Learned estimates of DFT results for materials that may not exist:

a-Se0.6Ge0.2Sb0.15Te0.05
functional: ML-r²SCAN+D3
remark: a learned potential made the glass
formation energy per atom (ΔEf): -0.2 eV per atom